Estimated by a model fitted to DFT

crystal & space group & case & theory & remark & result \\
\hline
germanium oxide & No. 136 & Mn interstitial migration, rutile, q=+2 & estimated r2SCAN meta-GGA & - & migration barrier 0.49 eV \\
bromellite (beryllium monoxide) & - & $\mathrm{In_{Be}}$–$\mathrm{Sc_{Be}}$ pair & estimated HSE06 hybrid DFT & shallow levels aren't counted & (+2/0) thermodynamic transition level above the valence band edge 6.23 eV \\
wurtzite gallium mononitride & - & $\mathrm{N_{Ga}}$–$\mathrm{Mn_{i}}$ pair & estimated HSE06 hybrid DFT & - & pair binding energy for $\mathrm{N_{Ga}}^{0}$ + $\mathrm{Mn_{i}}^{0}$ → ($\mathrm{N_{Ga}}$–$\mathrm{Mn_{i}}$)$^{0}$ (energy cost of separating the pair) 3.13 eV \\
rhombohedral perovskite lanthanum aluminum oxide & - & $\mathrm{Mo_{Al}}$–$\mathrm{Y_{Al}}$ pair & ML-predicted HSE06 hybrid DFT & shallow levels aren't counted & (+1/0) thermodynamic transition level above the valence band edge 4 eV \\
hexagonal lanthanum(III) oxide & No. 164 & $\mathrm{In_{La}}$–$\mathrm{C_{i}}$ pair & surrogate HSE06 hybrid DFT & shallow levels aren't counted & (+2/0) thermodynamic transition level above the valence band edge 3.08 eV \\
zircon-type ZrSiO$_{4}$ & - & $\mathrm{Co_{i}}$–$\mathrm{Ni_{i}}$ pair & estimated HSE06 hybrid DFT & shallow levels aren't counted & (+1/0) thermodynamic transition level below the conduction band edge 1.18 eV \\
zinc blende gallium monophosphide & No. 216 & $\mathrm{O_{P}}$–$\mathrm{Cu_{i}}$ pair & surrogate HSE06 hybrid DFT & shallow levels aren't counted & (+2/0) thermodynamic transition level below the conduction band edge 1.49 eV \\
2H-molybdenum(IV) sulfide & No. 194 & $\mathrm{Ba_{Mo}}$–$\mathrm{K_{Mo}}$ pair & estimated HSE06 hybrid DFT & - & pair binding energy for $\mathrm{Ba_{Mo}}^{0}$ + $\mathrm{K_{Mo}}^{-1}$ → ($\mathrm{Ba_{Mo}}$–$\mathrm{K_{Mo}}$)$^{-1}$ (energy cost of separating the pair) 2.25 eV \\
Ga2O3 & C2/m & W migration by the interstitial mechanism, β-phase, charge +4 & estimated r2SCAN meta-GGA & - & migration barrier 1.49 eV \\
scandium(III) oxide & No. 206 & Hf interstitial migration, bixbyite, q=+4 & estimated HSE06 hybrid DFT & - & migration barrier 2.32 eV \\
zinc blende SiGe & No. 216 & $\mathrm{N_{Si}}$–$\mathrm{O_{Si}}$ pair, an ordered alloy & ML-predicted HSE06 hybrid DFT & - & pair binding energy for neutral pair from neutral constituents (energy cost of separating the pair) 0.82 eV \\
diamond-cubic Ge & Fd-3m & interstitial Cr next to interstitial H & estimated HSE06 hybrid DFT & - & pair binding energy for neutral pair from neutral constituents (energy cost of separating the pair) 1.92 eV \\
titanium(IV) oxide & No. 136 & vacancy-mediated F diffusion on the O sublattice, rutile, q=+3 & estimated HSE06 hybrid DFT & - & migration barrier 1.07 eV \\
cubic Y2O3 & Ia-3 & Sr on Y's site next to interstitial H & ML-estimated HSE06 hybrid DFT & shallow levels aren't counted & (+1/0) thermodynamic transition level above the valence band edge 0.34 eV \\
monoclinic ZrO2 & P21/c & B on Zr's site next to C on O's site & surrogate HSE06 hybrid DFT & - & pair binding energy for $\mathrm{B_{Zr}}^{-1}$ + $\mathrm{C_{O}}^{+6}$ → ($\mathrm{B_{Zr}}$–$\mathrm{C_{O}}$)$^{+5}$ (energy cost of separating the pair) 3.82 eV \\
2H-WSe2 & P63/mmc & Be on W's site next to Cu on W's site & ML-estimated HSE06 hybrid DFT & shallow levels aren't counted & (-2/-3) thermodynamic transition level above the valence band edge 1.1 eV \\
tungstenite (tungsten(IV) sulfide) & No. 194 & $\mathrm{Li_{i}}$–$\mathrm{Na_{i}}$ pair & surrogate HSE06 hybrid DFT & - & pair binding energy for $\mathrm{Li_{i}}^{+1}$ + $\mathrm{Na_{i}}^{+1}$ + 2 e⁻ → ($\mathrm{Li_{i}}$–$\mathrm{Na_{i}}$)$^{0}$ (energy cost of separating the pair) -0.41 eV \\
CuAu-I ordered GaInAs$_{2}$ & - & $\mathrm{B_{Ga}}$–$\mathrm{Y_{In}}$ pair, an ordered alloy & surrogate HSE06 hybrid DFT & - & pair binding energy for $\mathrm{B_{Ga}}^{0}$ + $\mathrm{Y_{In}}^{0}$ → ($\mathrm{B_{Ga}}$–$\mathrm{Y_{In}}$)$^{0}$ (energy cost of separating the pair) 0.07 eV \\
c-boron nitride & - & $\mathrm{O_{N}}$–$\mathrm{Sn_{B}}$ pair & estimated HSE06 hybrid DFT & - & pair binding energy for neutral pair from neutral constituents (energy cost of separating the pair) 3.64 eV \\
zinc-blende CdTe & F-43m & Ti on Cd's site next to interstitial Cu & ML-estimated HSE06 hybrid DFT & shallow levels aren't counted & (+3/+1) thermodynamic transition level below the conduction band edge 1.07 eV \\
bixbyite indium sesquioxide & No. 206 & $\mathrm{Ta_{In}}$–$\mathrm{O_{i}}$ pair & ML-estimated HSE06 hybrid DFT & - & pair binding energy for E$_{F}$ at midgap (energy cost of separating the pair) 0.62 eV \\
monoclinic HfO2 & P21/c & C on O's site next to Mo on Hf's site & estimated HSE06 hybrid DFT & - & pair binding energy for $\mathrm{C_{O}}^{+3}$ + $\mathrm{Mo_{Hf}}^{+1}$ → ($\mathrm{C_{O}}$–$\mathrm{Mo_{Hf}}$)$^{+4}$ (energy cost of separating the pair) 0.28 eV \\
MgO & Fm-3m & Mn migration by the interstitial mechanism, rock-salt, charge 0 & ML-predicted HSE06 hybrid DFT & - & migration barrier 0.27 eV \\
c-boron monoarsenide & - & $\mathrm{Nb_{B}}$–$\mathrm{Na_{i}}$ pair & ML-HSE06 hybrid DFT & - & pair binding energy for $\mathrm{Nb_{B}}^{0}$ + $\mathrm{Na_{i}}^{+1}$ → ($\mathrm{Nb_{B}}$–$\mathrm{Na_{i}}$)$^{+1}$ (energy cost of separating the pair) 0.49 eV \\